Estimated by a model fitted to DFT

surrogate r2SCAN+rVV10 run on P-3m1 Ni2In3(10-10) on I4/m Ti5Se4(100) finished: work of separation = 1 J/m²
surrogate r2SCAN+rVV10 run on rhodium(111) grown on lanthanum phosphide (100) (remark: this method failed a lab check: work of separation) finished: work of separation = 2.82 J/m²
surrogate r2SCAN+rVV10 run on Zr3AlN(001) grown on magnesium oxide (100) (remark: this method failed a lab check: work of separation) finished: work of separation = 0.82 J/m²
surrogate r2SCAN+rVV10 run on RuAl2(101) grown on indium tantalate (010) finished: work of separation = 1.9 J/m²
surrogate r2SCAN+rVV10 run on HoHg(100) grown on Zr3Ge(100) finished: work of separation = 2.93 J/m²
surrogate r2SCAN+rVV10 run on Pd3Te2(010) grown on titanium diantimonide (101) finished: work of separation = 1.85 J/m²
surrogate r2SCAN+rVV10 run on rhodium(III) oxide (010) grown on lithium peroxide (10-10) finished: work of separation = 0.65 J/m²
surrogate r2SCAN+rVV10 run on Ru(0001) on La-ended La2SiO5(010) (X1 oxyorthosilicate structure) (remark: this method failed a lab check: a work of adhesion's change between two substrates) finished: work of separation = 1.13 J/m²
surrogate r2SCAN+rVV10 run on copper germanium telluride (121) grown on SrAg5(10-10) finished: work of separation = 1.65 J/m²
surrogate r2SCAN+rVV10 run on CoSn(0001) grown on ZrMo2(111) finished: work of separation = 5.02 J/m²
surrogate r2SCAN+rVV10 run on Im-3m W(100) on I4/mmm Ba3In2O6(001) (remark: this method failed a lab check: work of separation) finished: work of separation = 2.16 J/m²
surrogate r2SCAN+rVV10 run on P-4m2 Ga2AsP(112) [zincblende (110)] on I41/amd HfSiO4(101) finished: work of separation = 0.64 J/m²